None of the values below was calculated or measured; each is a machine-learned estimate of what the named method would yield. Some random noise has been added.

Our estimated HSE06 estimate of the neutral-state binding energy for one Cr atom in place of a host Ge atom directly beside the Br_Ge substitutional defect in Ge is about 1.47 eV.
The pair dissociation energy (energy needed to split the neutral pair into isolated neutral defects) obtained with estimated HSE06 for a single Sc interstitial and Ca on the Si sublattice on neighbouring sites in silicon is 2.3 eV.
Within the estimated HSE06 approximation, the pair binding energy (energy of the isolated neutral defects minus that of the neutral pair) for a complex of an extra Zn atom between lattice sites and an interstitial Mn atom at nearest-neighbour separation in silicon takes the value 1.3 eV.
Using estimated HSE06, we find that the binding energy for Fe on the Ge sublattice paired with the C-on-Si substitution at nearest-neighbour distance in SiGe, ordered as zinc blende (the real alloy is random) (remark: all defects neutral) is 0.8 eV.
For reference, the estimated HSE06 neutral binding energy (referenced to the two isolated neutral defects, positive if pairing is favoured) for the 1NN complex of one O atom in an interstitial position with the Zn interstitial in SiGe, ordered as zinc blende (the real alloy is random) is 0.59 eV.
We report the estimated HSE06 cluster binding energy (isolated neutral vacancy and dopants minus the neutral cluster) for the dopant-decorated vacancy Te3BeV in Ge as 8.06 eV.
With the estimated HSE06 functional, the pairwise binding energy for Si containing an extra Zr atom between lattice sites and Se at a site normally held by Si as nearest neighbours (remark: all defects neutral) works out to 1.0 eV.
Entry for one Co atom in place of a host Si atom next to a single B interstitial in Si: estimated HSE06 binding energy (energy released when two neutral defects form a neutral pair) = 2.6 eV.
With exchange and correlation described by estimated HSE06, the association energy (energy released on pairing, with all species neutral) for an interstitial Mo atom in the first coordination shell of a single Sc interstitial in Si is about 1.02 eV.
Evaluating the binding energy for SiGe with Bi on the Si sublattice sitting right next to N occupying one Si site (remark: all defects neutral) with estimated HSE06 gives about 1.0 eV.
Checked the estimated HSE06 pair binding energy for an interstitial Li atom with Mn on the Si sublattice as its nearest neighbour in Si (remark: all defects neutral) and got 1.7 eV.
Our estimated HSE06 estimate of the pair binding strength (energy by which the neutral pair lies below its separate neutral constituents) for SiGe with the Br-on-Si substitution sitting right next to As at a site normally held by Si is 0.77 eV.
In the estimated HSE06 description of SiGe, ordered as zinc blende (the real alloy is random) containing Sr occupying one Ge site and one Na atom in place of a host Ge atom as nearest neighbours, the pairing energy (isolated neutral defects minus neutral pair, positive if bound) is about 2.97 eV.
For Si (Fd-3m) containing an extra Ag atom between lattice sites attached to a single MgV defect, the neutral-interstitial binding energy expected from estimated HSE06 is 3.12 eV.
Turning to SiGe, ordered as zinc blende (the real alloy is random) containing one Cu atom in place of a host Si atom and a single Nb interstitial as nearest neighbours, the estimated HSE06 pair binding strength (energy by which the neutral pair lies below its separate neutral constituents) amounts to 1.78 eV.
